Output of a DFT surrogate

Calculations on BeSe4Zn3 (space group P1, triclinic) with ML-r2SCANh yield a static ε_r of 9.
With an ML model of the study of a defect (r2SCAN, against HSE06's band edges), we obtain for an Ag interstitial defect in BaI4MgO12 (space group P-6, hexagonal) (remark: further charges may be stable) a defect formation energy for a midgap Fermi level, minimized over the allowed atomic chemical potentials of 1.5 eV.